Estimates for ideal, clean interfaces

1. TiH2(112) (I4/mmm)/Ca4P2O(001) (I4/mmm) interface: ML-estimated r²SCAN+rVV10 (remark: this method failed a lab check: work of separation) work of separation 1.64 J m-2
2. MgBr2(0001) (P-3m1)/CaCN2(11-20) (R-3m) interface: ML-estimated r²SCAN+rVV10 work of separation 0.28 J m-2